Predictions of a model fitted to DFT:

When Mg2SePd3 (R-3m, No. 166) is calculated with ML-r²SCAN, the ρλ product along the best axis is 14.6 ×10⁻¹⁶ Ω m².

We ran ML-r²SCAN on BaAu6Ge2 (P4/mmm) and found that its ρλ product along the best axis is 16.5 ×10⁻¹⁶ Ω m².

We ran ML-r²SCAN on MnSn3 (P3, No. 143) and found that its ρλ product along the best axis is 24.6 ×10⁻¹⁶ Ω m².

When ScGa (C2/m, No. 12) is calculated with ML-r²SCAN, the ρλ product along the best axis is 17.2 ×10⁻¹⁶ Ω m².

We ran ML-r²SCAN on Sr2YPd9 (R-3m, No. 166) and found that its ρλ product along the best axis is 18.1 ×10⁻¹⁶ Ω m².

We ran ML-r²SCAN on Hf2ZrTi5Mn4Ir (P4/mmm) and found that its ρλ product along the best axis is 9.7 ×10⁻¹⁶ Ω m².

We ran ML-r²SCAN on NbAg6Zn (P4/mmm, No. 123) and found that its ρλ product along the best axis is 13.6 ×10⁻¹⁶ Ω m².

When Ti2NiZn2 (C2/m, No. 12) is calculated with ML-r²SCAN, the ρλ product along the best axis is 13.3 ×10⁻¹⁶ Ω m².